Surrogate-model predictions

ML-estimated r²SCAN+rVV10 predicts that the cubic LaTe (100)/L21 Co₂FeAl (100) interface has a work of separation of 2.4 J/m2.